Compound, Symmetry, System, Functional, Surface energy σ [J/m²]
orthorhombic Th3ZrNi3Ge4, "Cmc21, No. 36", (010) face, ML-PBEsol, 1.34
trigonal FePt12Zn3, "P3m1, No. 156", (0001) face, ML-r2SCAN, 1.42
orthorhombic ZnSn2Se3, "Cmc21, No. 36", (010) face, ML-r2SCAN+rVV10, 0.29
monoclinic Cu2MoO5, "C2/m, No. 12", (001) face, ML-r2SCAN, 0.28
LaBiO4, P2/c, (010) surface, ML-r2SCAN, 0.82
Pd3Sn4, R-3m, (0001) surface, ML-r2SCAN+rVV10, 1.03
tetragonal Sr2CaHfO6, "I4/m, No. 87", (114) face, ML-r2SCAN, 0.98
Be2TaBO6, Ibam, (120) surface, ML-r2SCAN, 0.82
cubic SrCl2, "Fm-3m, No. 225", (111) face, ML-r2SCAN+rVV10, 0.29
tetragonal SrMgN, "P-421m, No. 113", (001) face, ML-r2SCAN+rVV10, 0.62
tetragonal Cr2Si, "I4/mcm, No. 140", (110) face, ML-r2SCAN, 2.05
tetragonal TaCo2In4, "P4/mmm, No. 123", (100) face, ML-r2SCAN, 1.17